Machine-learning estimates.

compound & method & remark & predicted E$_{Tauc}$ [eV] \\
\hline
a-Mg-In-W-Ga-O (cation ratio Mg:In:W:Ga = 45:25:20:10) & ML-r2SCAN with HSE06's shift & a learned potential made the glass; this method failed a lab check & 4.05 \\
amorphous Hf54Zr34Ge12 oxynitride with 50% N & ML-r2SCAN with HSE06's shift & a learned potential made the glass; this method failed a lab check & 3.14 \\
a-Ti-La-O (cation ratio Ti:La = 60:40) & ML-r2SCAN with HSE06's shift & a learned potential made the glass; this method failed a lab check & 4.40 \\
a-Al$_{25.5}$Si$_{15}$O$_{42.3}$N$_{17.3}$ & ML-r2SCAN with HSE06's shift & a learned potential made the glass; this method failed a lab check & 5.22 \\